Estimates, from a fitted model

For each compound: ML-estimated bulk modulus [GPa]; ML-estimated enthalpy of formation [eV/atom]; ML-estimated highest phonon frequency ω_max [wavenumbers]
CePd2Sb2 80 -0.90 200
EuZrMnTe2Se3 43 -1.27 250
Li2O3Os 110 -1.70 660
Cu2FeO6P 80 -1.67 1100
Al2Cd5Se5Te3 41 -0.72 350
BiTeF (P63mc) 36 -1.13 230
Fe0.97Sb1.791W0.199As0.02O4 52 -1.54 780
DyPtZn (P-62m) 110 -0.92 200